Rough figures, taken from calculations and perturbed at random

1. zinc-blende boron arsenide [F-43m], vacancy-assisted diffusion of substitutional silicon on boron sites, q = -2: approximate r2SCAN 3D migration barrier 4.54 eV